Machine-learning estimates, not calculations

* orthorhombic Si₂N₂O [Cmc2₁], Ru diffusing interstitially, charge state +2: ML-estimated r2SCAN migration barrier 0.78 eV
* monoclinic HfO₂ [P2₁/c], (Hᵢ–Kᵢ) defect complex: surrogate HSE06 (remark: shallow levels aren't counted) trap level E_t − E_v (0/2+) 3.74 eV
* corundum (Al₂O₃), (S_O–Sn_Al) defect complex: ML-predicted HSE06 E_bind for Fermi energy at the valence band edge (positive = bound) -1.45 eV
* molybdenite (MoS₂) [P6₃/mmc], (As_Mo–Re_Mo) defect complex: ML-HSE06 E_bind for As_Mo⁻ + Re_Mo⁰ → (As_Mo-Re_Mo)⁻ (positive = bound) 0.02 eV
* ordered zinc-blende In₀.₅Ga₀.₅As [P4̄m2], Hf diffusing interstitially, charge state +2: surrogate r2SCAN migration barrier 1.16 eV
* beta-Si3N4 [P63/m], Cd on Si's site next to Mg on Si's site: ML-predicted HSE06 (remark: shallow levels aren't counted) trap level E_t − E_v (3−/2−) 2.16 eV
* wurtzite AlN, (Si_Al–Crᵢ) defect complex: ML-estimated HSE06 (remark: shallow levels aren't counted) trap level E_t − E_v (0/+) 4.68 eV
* zinc-blende InP, (Te_P–Nᵢ) defect complex: ML-estimated HSE06 (remark: shallow levels aren't counted) trap level E_t − E_v (+/2+) 0.12 eV
* rock-salt TiC [Fm3̄m], diffusion of the Mg_Ti-v_Ti complex: ML-r2SCAN migration barrier 4.88 eV
* HfZrO4 [Pc], Li on Zr's site next to Mg on Hf's site, an ordered alloy: estimated HSE06 (remark: shallow levels aren't counted) trap level E_t − E_v (2−/−) 1.6 eV
* alpha-quartz SiO2 [P3221], interstitial Na next to interstitial Na: surrogate HSE06 E_bind for Naᵢ⁻ + Naᵢ⁺ → (Naᵢ-Naᵢ)⁰ (positive = bound) 2.23 eV
* cubic GaAs, (Cᵢ–Niᵢ) defect complex: ML-predicted HSE06 E_bind for Cᵢ⁺ + Niᵢ⁰ → (Cᵢ-Niᵢ)⁺ (positive = bound) 0.67 eV
* h-BN [P63/mmc], Si on B's site next to interstitial Co: surrogate HSE06 E_bind for neutral defects (positive = bound) 2.54 eV
* hexagonal La2O3 [P-3m1], interstitial Be next to interstitial Cu: estimated HSE06 E_bind for Beᵢ²⁺ + Cuᵢ⁺ → (Beᵢ-Cuᵢ)³⁺ (positive = bound) 0.03 eV
* ZrSiO4 [I41/amd], Te migration by the vacancy mechanism, zircon-type, on O's site, paired with a vacancy of O, charge 0: ML-estimated r2SCAN migration barrier 4.06 eV
* HfSiO4 [I41/amd], Sn on Si's site next to a vacancy of Si: ML-estimated HSE06 (remark: shallow levels aren't counted) trap depth E_c − E_t (0/+) 6.51 eV